These calculated values have been blurred a little, so none is exact

{"compound": "HfZrO4", "space_group": "Pc", "system": "Mg on Hf's site next to Ta on Hf's site, an ordered alloy", "method": "approximate HSE06", "ε(0/-1) above the valence band maximum [eV]": 1.23}
{"compound": "cubic diamond (C)", "system": "nearest-neighbor pair of S on the C site and N at a C site", "method": "approximate HSE06", "remark": "N_C–S_C(-1) has rearranged away from the named sites", "E(+1/-1) − E_VBM [eV]": 3.95}
{"compound": "β-Ga2O3", "system": "substitutional Li on the Ga sublattice next to a Zn_Ga substitution", "method": "approximate HSE06", "E(-1/-2) − E_VBM [eV]": 2.23}
{"compound": "w-AlN", "system": "Si on the Al site next to substitutional Zr on the Al sublattice", "method": "approximate HSE06", "ε(+2/+1) above the valence band maximum [eV]": 3.4}
{"compound": "θ-Al2O3", "system": "vacancy on the aluminum site", "method": "approximate HSE06", "-1/-2 ionization level above the VBM [eV]": 1.99}
{"compound": "monoclinic HfO2", "system": "N at an O site paired with an extra, interstitial Li atom", "method": "approximate HSE06", "remark": "N_O–Li_i(+6) may not be converged; N_O–Li_i(+5) may not be converged", "transition level above valence band (+6/+5) [eV]": 0.96}
{"compound": "B4 ZnO", "system": "missing oxygen atom", "method": "approximate HSE06", "transition level above valence band (+2/0) [eV]": 1.43}
{"compound": "α-quartz SiO2", "system": "B on the Si sublattice immediately neighbouring an empty O lattice site", "method": "approximate HSE06", "energy of the +1/0 transition above the valence band top [eV]": 4.75}
{"compound": "4H-SiC", "system": "nearest-neighbour configuration of the Sc_Si substitutional defect and one F atom in place of a host C atom", "method": "approximate HSE06", "ε(+2/+1) above the valence band maximum [eV]": 1.9}
{"compound": "diamond cubic Si", "space_group": "Fd-3m", "system": "As on Si's site next to Se on Si's site", "method": "approximate HSE06", "remark": "at or just beyond a band edge in HSE06", "transition level above valence band (+2/+1) [eV]": 0.09}
{"compound": "β-Si3N4", "system": "complex of substitutional Al on the Si sublattice and a missing N atom", "method": "approximate HSE06", "+2/0 level relative to the VBM [eV]": 1.1}
{"compound": "bixbyite Y2O3", "system": "F_O-Hf_Y pair", "method": "approximate HSE06", "(0/-1) level measured from the valence band maximum [eV]": 5.78}
{"compound": "bulk hexagonal BN", "system": "C on N's site next to interstitial H", "method": "approximate HSE06", "remark": "C_N–H_i(-2) is lower with its parts further apart", "energy of the 0/-2 transition above the valence band top [eV]": 5.35}
{"compound": "HfSiO4", "space_group": "I41/amd", "system": "nitrogen atom occupying an oxygen site", "method": "approximate HSE06", "(+2/+1) level measured from the valence band maximum [eV]": 1.05}
{"compound": "Cu2O", "space_group": "Pn-3m", "system": "Cl at an O site next to a vacancy on the Cu site", "method": "approximate HSE06", "ε(0/-1) − E_V [eV]": 2.01}
{"compound": "zinc-blende AlAs", "system": "aluminum vacancy beside beryllium substituting for aluminum", "method": "approximate HSE06", "remark": "Be_Al–v_Al can rearrange into a lower defect", "transition level above valence band (-2/-3) [eV]": 0.99}